ML-DFT (r2SCAN) gives a-AlSiON (20 at.% Al, 18.5 at.% Si, 50.4 at.% O and 11.1 at.% N) (remark: a learned potential made the glass) an estimated band gap including tail states of 3.67 eV.
ML-hybrid DFT (HSE06) gives a-Sb–Te–S (24 at.% Sb, 58 at.% Te and 18 at.% S) (remark: a learned potential made the glass) an estimated bandgap without tail states of 1.27 eV.
ML-r2SCAN+D3 gives a-Si–S (24 at.% Si and 76 at.% S) (remark: a learned potential made the glass) an estimated bandgap without tail states of 2.95 eV.
ML-r2SCAN+D3 gives amorphous Ge17Si30Te53 (remark: a learned potential made the glass) an estimated bandgap without tail states of 1.21 eV.